Compound	Space group	Method	Result
NaPdPS4	I4/mcm, tetragonal	ML-optB86b-vdW	formation energy -0.56 eV per atom
LaZrSbO6	P312	ML-HSE06 hybrid DFT	static dielectric constant 17.7